# Output of a DFT surrogate for known or invented materials (not first-principles results)

F-43m GaAs(111)B on Cmcm CaSO4(001) by ML-r2SCAN+rVV10 (remark: this method failed a lab check) => work of separation 0.37 J m-2
tetragonal CuAl$_{2}$(101)/orthorhombic PtF$_{4}$(110) interface, lattice match 3 by ML-r2SCAN+rVV10 (remark: this method failed a lab check) => work of separation 4.45 J m-2
tetragonal CuAlS$_{2}$(110)/α-Mg$_{3}$Sb$_{2}$(0001) interface, lattice match 3 by ML-r2SCAN+rVV10 (remark: this method failed a lab check) => work of separation 0.80 J m-2
Pm-3m LiTl(100) on Fm-3m Cu(100), fit 2 by ML-r2SCAN+rVV10 (remark: this method failed a lab check) => work of separation 1.98 J m-2
orthorhombic BiInO$_{3}$(100)/orthorhombic RbO(001) interface, lattice match 2 by ML-r2SCAN+rVV10 (remark: this method failed a lab check) => work of separation 0.42 J m-2
cubic ErAs (100)/hexagonal BaNiO3 (10-10) interface by ML-r2SCAN+rVV10 (remark: this method failed a lab check) => work of separation 0.80 J m-2
orthorhombic FeSe$_{2}$(001)/chalcopyrite AgAlTe$_{2}$(110) interface by ML-r2SCAN+rVV10 (remark: this method failed a lab check) => work of separation 0.74 J m-2
tetragonal Sn(110)/bcc V(100) interface by ML-r2SCAN+rVV10 (remark: this method failed a lab check) => work of separation 3.04 J m-2